These notes report only estimates from a machine-learned model of what the named methods would give, not calculations or measurements. Some random noise has been added.

Applied to the Ag(111)/C40-type VSi2(11-21) interface after the addition of Cl at 0.86 monolayer coverage (remark: not checked against measurements), ML-predicted r2SCAN gives the work of adhesion (energy per area to part the interface into relaxed surfaces, leaving the impurity where the energy is lower) as 1.2 J/m².
Evaluating the relaxed adhesion energy (work per area to split the interface, minimized over which surface keeps the impurity) for Al3Sc(111) on C54-type TiSi2(111) with 5.2e14 atoms/cm² of S where the two meet (remark: this method has passed no lab check, and failed one on pairs that react) with ML-predicted r2SCAN+rVV10 gives 1.1 J/m².
Checked the ML-predicted r2SCAN+rVV10 relaxed work of separation (impurity left on the energetically preferred surface) for an interface holding N at a coverage of 1.00 ML between Sn(100) and tugarinovite-type MoO2(100) (remark: this method has passed no lab check, and failed one on pairs that react) and got 0.5 J/m².
Going by ML-predicted r2SCAN, the work of separation (relaxed separated slabs minus the joined interface, per unit area, with the impurity on its preferred side) for CuZn(110) on rhombohedral MoB2-type MoB2(01-12) with F at a coverage of 0.56 ML between them (remark: not checked against measurements) should be about 0.4 J/m2.
For monoclinic tungsten trioxide-type WO3(001) covered first with 0.87 ML of H and then with Au(111) (remark: not checked against measurements), the ML-predicted r2SCAN separation energy per unit area (after relaxation, impurity kept on the side that minimizes the energy) is 0.1 J/m².
The ML-predicted r2SCAN value of the relaxed adhesion energy (work per area to split the interface, minimized over which surface keeps the impurity) for the Pd(111)/A-type sesquioxide-type La2O3(0001) interface after the addition of Cr at a dose of 1.3e15 cm^-2 (remark: not checked against measurements) is 1.1 J/m².
For reference, the ML-predicted r2SCAN relaxed interfacial work of separation for Au(111) bonded to rhombohedral trifluoride-type AlF3(01-12) with 9.0e14 atoms/cm² of Cl in between (remark: not checked against measurements) is 0.1 J/m².
When the Na(110)/N-ended ε-TaN-type TaN(11-21) boundary decorated with a sheet density of 1.2e15 C atoms per cm² (remark: not checked against measurements) is treated with ML-predicted r2SCAN, the work of separation (relaxed separated slabs minus the joined interface, per unit area, with the impurity on its preferred side) is 1.07 J/m2.
